Estimates, from a fitted model

# ML-estimated band gap [electron-volts]; ML-estimated atomic volume [Å³]; ML-estimated bulk modulus [GPa]
CdCu2GeS3.6Se0.4 1.90, 20.2, 76
Ag3 Ba2 Na1 S5 1.31, 23.8, 43.9
Ca2 Mg1 P2 2.07, 23.7, 53
Ga0.8In0.2P 2.24, 21.3, 82
Hg0.96Pb0.04Cr2O4 2.12, 11.57, 177
Bi2 Fe4 Se9 0.37, 23.0, 32.5
F18 Sb3 Sc1 6.67, 14.68, 16.6
Ag2 Ge1 Mg1 S4 2.73, 22.1, 58
In0.3Sc0.7AgW2O8 3.16, 12.48, 126
InTe0.99S0.01 0.31, 30.6, 29.8
HgHF0.8Br0.2 3.22, 15.55, 26.2
Cu1 In2 S4 Tl1 1.54, 23.6, 47.1
SiB0.03C0.97 2.62, 10.40, 210
In2 Pb4 S13 Sb4 1.47, 24.7, 34.9
B6 Cu1 K2 O15 Sn2 3.10, 12.14, 63
Na0.03Li1.97TeO4 4.11, 10.79, 76